Ti<sub>9</sub>Hf<sub>3</sub>Na<sub>4</sub>N<sub>16</sub> (10-1) (Pm) by ML-DFT (r2SCAN) → surface energy 1.13 J m⁻²
HfSe<sub>2</sub> monolayer/NbN(100) interface by ML-r2SCAN+rVV10 → W<sub>ad</sub> (unrelaxed) 1.27 J m⁻²